Machine-learning estimates, not calculations

According to ML-predicted r²SCAN+rVV10, TaAs(001) covered by Cu3Au(100) has a W_sep of 3.8 J m⁻². At the ML-predicted r²SCAN+rVV10 level, HgPo(100) covered by NiSi(001) shows a W_sep of 1.7 J m⁻².